Surrogate-model predictions for possibly hypothetical materials (not simulated directly)

Compound, Theory, Remark, Static dielectric constant
amorphous Al58Ge42 oxide, ML-r2SCAN, a learned potential made the glass, 9
amorphous Nb48W26La13Ti13 oxide, ML-r2SCAN, a learned potential made the glass, 18
amorphous (SiO2)0.562(GeO2)0.357(B2O3)0.081, ML-r2SCAN, a learned potential made the glass, 4.3
amorphous La49Sr38Si13 oxynitride with 10% N, ML-r2SCAN, a learned potential made the glass, 20
amorphous (Ta2O5)0.481(GeO2)0.519, ML-r2SCAN, a learned potential made the glass, 13
amorphous Ga0.86Ge0.09B0.05O0.435N0.74, ML-r2SCAN, a learned potential made the glass, 12
amorphous Hf0.48Si0.26Ti0.26O1.66N0.226, ML-r2SCAN, a learned potential made the glass, 16
amorphous In38W32As30 oxide, ML-r2SCAN, a learned potential made the glass, 11
amorphous Si59Se38S3 (at.%), ML-r2SCAN, a learned potential made the glass, 9
amorphous (HfO2)0.863(SiO2)0.122(Bi2O3)0.015, ML-r2SCAN, a learned potential made the glass, 17
amorphous Zr39Al34Ni27 oxynitride with 6% N, ML-r2SCAN, a learned potential made the glass, 16
"amorphous Ga2O3–ZnO–In2O3 (72.1 mol% Ga2O3, 19.8 mol% ZnO, 8.1 mol% In2O3)", ML-r2SCAN, a learned potential made the glass, 12